Machine-learning estimates, not calculations

Within surrogate r²SCAN+rVV10, the P6/mmm SrPd5 (0001)/I4/mcm Mo2B (211) interface is found to have a work of separation of 4.3 J/m².
Pm-3m ZrRu(100) on I-42d AgInS2(110) was studied in surrogate r²SCAN+rVV10 (remark: this method failed a lab check: work of separation), where its work of separation equals 2.8 J/m².
the R-3m Ti5Al2C3 (0001)/Fm-3m Co (111) interface was studied in surrogate r²SCAN+rVV10, where its work of separation equals 5 J/m².
Within surrogate r²SCAN+rVV10, Pmmn Cu3Al(100) on P-31m SrSb2O6(10-11) (remark: this method failed a lab check: work of separation) is found to have a work of separation of 1.8 J/m².
I-42m V3S(110) on Pm-3m LaSn3(100) was studied in surrogate r²SCAN+rVV10, where its work of separation equals 2 J/m².
Pbam Y4C5(100) on Fm-3m Ni(111) was studied in surrogate r²SCAN+rVV10, where its work of separation equals 2.3 J/m².
P63/mmc Ti(0001) on I4/mmm TiAl3(101) was studied in surrogate r²SCAN+rVV10, where its work of separation equals 4 J/m².
Within surrogate r²SCAN+rVV10, a film of Tl (0001) on rock salt-type SrO (001) (remark: this method failed a lab check: a work of adhesion's change between two substrates) is found to have a work of separation of 0.6 J/m².
the Cmcm CaAg (001)/Pm-3m HoMg (110) interface was studied in surrogate r²SCAN+rVV10, where its work of separation equals 1.6 J/m².
Within surrogate r²SCAN+rVV10, P21/m TaSe3(001) on F-43m CdSe(110) (remark: this method failed a lab check: work of separation) is found to have a work of separation of 0.3 J/m².
the Fm-3m Au (100)/F-43m BeTe (110) interface was studied in surrogate r²SCAN+rVV10 (remark: this method failed a lab check: work of separation), where its work of separation equals 1 J/m².
Within surrogate r²SCAN+rVV10, the Fm-3m Al (111)/P2/c ScTaO4 (110) interface (remark: this method failed a lab check: work of separation) is found to have a work of separation of 0.8 J/m².
V(110) on B-ended MoB2(0001) (rhombohedral MoB2 structure) was studied in surrogate r²SCAN+rVV10 (remark: this method has passed no lab check, and failed one on pairs that react), where its work of separation equals 6.1 J/m².
Ni(111) on Ta2C(0001) (anti-CdI2 structure) was studied in surrogate r²SCAN+rVV10 (remark: this method has passed no lab check, and failed one on pairs that react), where its work of separation equals 5.6 J/m².
Within surrogate r²SCAN+rVV10, the Fddd Ag2SeO4 (001)/Fd-3m ZnGa2O4 (111) interface is found to have a work of separation of 1.6 J/m².
the P-6m2 WN (0001)/P6_3/mmc Zr2InN (0001) interface was studied in surrogate r²SCAN+rVV10, where its work of separation equals 5.8 J/m².
Within surrogate r²SCAN+rVV10, the Pm-3m YMg (110)/Ibam SiSe2 (110) interface (remark: this method failed a lab check: work of separation) is found to have a work of separation of 1.8 J/m².
Within surrogate r²SCAN+rVV10, the Pnma PtSi (100)/R-3m LiPb (11-20) interface is found to have a work of separation of 1.7 J/m².
a film of Be (0001) on fluorite-type NiSi2 (111) was studied in surrogate r²SCAN+rVV10 (remark: this method has passed no lab check, and failed one on pairs that react), where its work of separation equals 2.1 J/m².
the Fd-3m HfW2 (111)/I4/mmm TiH2 (101) interface was studied in surrogate r²SCAN+rVV10, where its work of separation equals 4.5 J/m².
Within surrogate r²SCAN+rVV10, the Im-3m Ir3Ge7 (110)/Cmcm VB (111) interface is found to have a work of separation of 3.1 J/m².
the Imm2 Cu2GeTe3 (121)/P4/nmm ZrS (001) interface was studied in surrogate r²SCAN+rVV10, where its work of separation equals 0.7 J/m².
the I4/mmm In (001)/R-3m PdCoO2 (01-15) interface was studied in surrogate r²SCAN+rVV10, where its work of separation equals 2.6 J/m².
Within surrogate r²SCAN+rVV10, Cmcm Zr3AlN(001) on Pna21 BiInO3(010) (remark: this method failed a lab check: work of separation) is found to have a work of separation of 4 J/m².
the Fm-3m Ir (111)/P6_3/mmc Cd (10-11) interface was studied in surrogate r²SCAN+rVV10, where its work of separation equals 3.2 J/m².
Fm-3m Ag(100) on Im-3m Nb(100) was studied in surrogate r²SCAN+rVV10, where its work of separation equals 2.7 J/m².
Within surrogate r²SCAN+rVV10, the I4/mmm TiGa3 (101)/Pm-3m TiRe (100) interface is found to have a work of separation of 4.9 J/m².
Within surrogate r²SCAN+rVV10, the P6_3/m Ti3Se4 (10-10)/Pm-3m AuZn (100) interface is found to have a work of separation of 1.4 J/m².
the Pm-3m Sr3BiN (100)/Pbcn Rh2O3 (100) interface was studied in surrogate r²SCAN+rVV10, where its work of separation equals 1.9 J/m².
Within surrogate r²SCAN+rVV10, the Pnma GeSe (100)/I4_122 CdAs2 (110) interface is found to have a work of separation of 0.7 J/m².
the Pm-3m ScRh3 (111)/Pm-3m TaIr3 (100) interface was studied in surrogate r²SCAN+rVV10, where its work of separation equals 5.3 J/m².
Within surrogate r²SCAN+rVV10, I41/amd Sn(110) on P-3m1 CaZn2As2(10-11) (remark: this method failed a lab check: work of separation) is found to have a work of separation of 0.6 J/m².